Approximate values from a learned model for real and hypothetical materials (not simulated directly)

- Ca4Li2Ge in R-3m: ML-DFT (r2SCAN) formation energy from the elements -0.21 eV atom⁻¹